Surrogate-model predictions

ML-estimated r2SCAN+rVV10 predicts that InVO4(010)/CdF2(111) has a work of separation of 1.2 J/m².
ML-estimated r2SCAN+rVV10 predicts that Ni3Sn4(100)/BaS3(001) (remark: this method failed a lab check: work of separation) has a work of separation of 1.5 J/m².
ML-estimated r2SCAN+rVV10 gives GaSb(111)A/BaAl2O4(0001) a work of separation of 0.9 J/m².
ML-estimated r2SCAN+rVV10 gives I-42d MgGeP2(001) on P63/mmc MgMoN2(10-12) a work of separation of 2 J/m².
ML-estimated r2SCAN+rVV10 gives Pmn21 Ag3PSe4(010) on F-43m AlP(111)A a work of separation of 1.1 J/m².
ML-estimated r2SCAN+rVV10 gives Mo3Ga(110)/NiAl(110) a work of separation of 4.3 J/m².
ML-estimated r2SCAN+rVV10 gives TmIn3(110)/CaF2(110) (remark: this method failed a lab check: work of separation) a work of separation of 0.8 J/m².
ML-estimated r2SCAN+rVV10 gives Ca(110)/ThTe(111) a work of separation of 1.2 J/m².
ML-estimated r2SCAN+rVV10 gives Ag2BaSnSe4(001)/BaTiF6(01-12) a work of separation of 0.5 J/m².
ML-estimated r2SCAN+rVV10 gives Na(100)/Ca4Sb2O(001) (remark: this method failed a lab check: work of separation) a work of separation of 0.4 J/m².
ML-estimated r2SCAN+rVV10 gives Hf5Te4(110)/CuMnAs(100) a work of separation of 1.3 J/m².
ML-estimated r2SCAN+rVV10 gives YRh2(111)/PdSb2(111) a work of separation of 3.4 J/m².
ML-estimated r2SCAN+rVV10 predicts that AuSn(10-10)/CaCd2As2(10-11) (remark: this method failed a lab check: work of separation) has a work of separation of 0.8 J/m².
ML-estimated r2SCAN+rVV10 predicts that CoSi(110) with a Ba(110) overlayer (remark: this method has passed no lab check, and failed one on pairs that react) has a work of separation of 2.2 J/m².
ML-estimated r2SCAN+rVV10 predicts that NaI(100)/SrZn2P2(10-11) has a work of separation of 0.3 J/m².
ML-estimated r2SCAN+rVV10 predicts that HgIn(11-20)/FeAl3Si2(100) has a work of separation of 1.3 J/m².
ML-estimated r2SCAN+rVV10 gives CuRhO2(10-14)/MgF2(100) a work of separation of 1.1 J/m².
ML-estimated r2SCAN+rVV10 gives Ta2Se3(10-1)/ScTaO4(010) (remark: this method failed a lab check: work of separation) a work of separation of 0.3 J/m².
ML-estimated r2SCAN+rVV10 predicts that I4/mmm VNi3(001) on I4/mcm BaTe2(112) (remark: this method failed a lab check: work of separation) has a work of separation of 1.9 J/m².
ML-estimated r2SCAN+rVV10 predicts that Pt(110)/TiRe(111) has a work of separation of 6.3 J/m².
ML-estimated r2SCAN+rVV10 gives Mo3Ga(110)/cubic ZrO2(110) (remark: this method failed a lab check: work of separation) a work of separation of 2.3 J/m².
ML-estimated r2SCAN+rVV10 predicts that Ti5Si3(10-11)/Ag2BaSnS4(100) (remark: this method failed a lab check: work of separation) has a work of separation of 2.4 J/m².
ML-estimated r2SCAN+rVV10 gives CaHBr(001)/PbI2(0001) a work of separation of 0.2 J/m².
ML-estimated r2SCAN+rVV10 predicts that t-HfO2(100)/GaF3(01-12) has a work of separation of 0.9 J/m².
ML-estimated r2SCAN+rVV10 gives TaC(100)/TaO2(100) a work of separation of 0.9 J/m².
ML-estimated r2SCAN+rVV10 predicts that Ba2ZnAs2(110)/CaF2(111) has a work of separation of 0.3 J/m².
ML-estimated r2SCAN+rVV10 predicts that Pt3Ge(101)/Ti5Al2C3(0001) has a work of separation of 5.1 J/m².
ML-estimated r2SCAN+rVV10 predicts that Pd5B2(201)/TlAgTe(001) (remark: this method failed a lab check: work of separation) has a work of separation of 1.8 J/m².
ML-estimated r2SCAN+rVV10 gives CrO2(110)/NbAs(103) a work of separation of 1.5 J/m².
ML-estimated r2SCAN+rVV10 predicts that HoHg(110)/YNiSb(110) (remark: this method failed a lab check: work of separation) has a work of separation of 2.1 J/m².
ML-estimated r2SCAN+rVV10 gives Nb-terminated NbB2(0001) with a Ta(110) overlayer (remark: this method has passed no lab check, and failed one on pairs that react) a work of separation of 5.6 J/m².
ML-estimated r2SCAN+rVV10 predicts that cubic HfO2(110)/Ge(110) has a work of separation of 1.2 J/m².